Approximate values: calculated results with some random noise added.

In this work, the interfacial segregation energy relative to bulk In0.5Al0.5P for the copper interstitial at the interface between In0.5Al0.5P and the In0.5Ga0.5P(001) substrate (1.55×10¹⁴ per cm²) at the approximate HSE06 hybrid DFT level is -0.02 eV.
Evaluating the interfacial segregation energy relative to bulk GaAs for C in place of As at the interface of Al0.25Ga0.75As on GaAs(001) (1.56×10¹⁴ per cm²) with approximate HSE06 hybrid DFT gives about -0.11 eV.
Note that the approximate HSE06 hybrid DFT interfacial segregation energy relative to bulk GaAs for Be in place of Al or Ga at the interface of AlAs on GaAs(001) (1.56×10¹⁴ per cm²) is 0.0 eV.
Checked the approximate r2SCAN meta-GGA interfacial segregation energy relative to bulk Si0.25Ge0.75 for P in place of Ge or Si at the interface of Ge on Si0.25Ge0.75(001) (0.79×10¹⁴ per cm²) (remark: the alloy is an ordered stand-in) and got about 0.0 eV.
The approximate r2SCAN meta-GGA data give the impurity energy at the interface relative to the Si interior for the Li interstitial at the interface between Ge and the Si(110) substrate (0.8×10¹⁴ per cm²) as -0.2 eV.
For a system consisting of Mn in place of Al or Ga at the interface of Al0.25Ga0.75N on GaN(0001) (2.85×10¹⁴ per cm²), the approximate r2SCAN meta-GGA interfacial segregation energy relative to bulk Al0.25Ga0.75N is -0.01 eV.
In this work, the impurity energy at the interface relative to the Si interior for Sb substituting for Ge or Si at the Si0.75Ge0.25/Si(110) heterointerface (0.6×10¹⁴ per cm²) (remark: the alloy is an ordered stand-in) at the approximate r2SCAN meta-GGA level is about 0.0 eV.
Method: approximate r2SCAN meta-GGA; property: interfacial segregation energy relative to bulk AlN; structure: P in place of N at the interface of AlN on GaN(0001) (2.85×10¹⁴ per cm²); value: -1.5 eV.
The approximate r2SCAN meta-GGA prediction for the interfacial segregation energy relative to bulk In0.5Al0.5P of an interfacial Cd impurity occupying the Al, Ga or In site in the In0.5Al0.5P-on-In0.5Ga0.5P(001) heterostructure (1.55×10¹⁴ per cm²) is about -0.06 eV.
The approximate r2SCAN meta-GGA functional places the impurity energy at the interface relative to the Si interior for Se in place of Ge or Si at the interface of Si0.75Ge0.25 on Si(110) (0.6×10¹⁴ per cm²) (remark: the alloy is an ordered stand-in) at -0.1 eV.
For Bi_Ge or Bi_Si at the Ge/Si(111) interface (1.95×10¹⁴ per cm²), approximate HSE06 hybrid DFT gives the impurity energy at the interface relative to the Si interior as about 0.0 eV.
For interstitial Li at the Si0.75Ge0.25/Si(001) interface (1.69×10¹⁴ per cm²) (remark: the alloy is an ordered stand-in), the impurity energy at the interface relative to the Si interior expected from approximate HSE06 hybrid DFT is -0.12 eV.
